Surrogate-model predictions

P63/mmc CaIn2P2(0001) on P42/nmc HfO2(101) / ML-estimated r2SCAN+rVV10 / separation work: 1.14 J/m^2
MgRh2O4(110) (Fd-3m) grown on SrAs(10-10) (P-62m) / ML-estimated r2SCAN+rVV10 / separation work: 3.44 J/m^2
Ni3S2(10-11) (R32) grown on Nb2AlC(0001) (P63/mmc) / ML-estimated r2SCAN+rVV10 / separation work: 3.71 J/m^2
R-3m PtCoO2(01-12) on P21/m Nb2Se3(10-1) / ML-estimated r2SCAN+rVV10 / separation work: 0.75 J/m^2
SrV2O6(001) (Pnma) grown on CdSe(110) (F-43m) / ML-estimated r2SCAN+rVV10 / separation work: 0.28 J/m^2
V3Ge(100) (Pm-3n) grown on Sc2C(0001) (P-3m1) / ML-estimated r2SCAN+rVV10 / separation work: 3.07 J/m^2
WC(10-11) (P-6m2) grown on TiSi(110) (Pnma) / ML-estimated r2SCAN+rVV10 / separation work: 4.04 J/m^2
P63/mmc C(0001) on Cmcm SrSn(010) / ML-estimated r2SCAN+rVV10 / separation work: 0.53 J/m^2
Fm-3m InTe(111) on Pm-3m ScPt3(110) / ML-estimated r2SCAN+rVV10 / separation work: 2.66 J/m^2
Pt(111) (Fm-3m) grown on TiTc(100) (Pm-3m) / ML-estimated r2SCAN+rVV10 / separation work: 5.25 J/m^2
AlAs(110) (F-43m) grown on Cs2HgO2(110) (I4/mmm) / ML-estimated r2SCAN+rVV10 / separation work: 0.48 J/m^2
Fm-3m Co(111) on Pm-3m CsPbF3(100) / ML-estimated r2SCAN+rVV10 (remark: this method failed a lab check: work of separation) / separation work: 0.67 J/m^2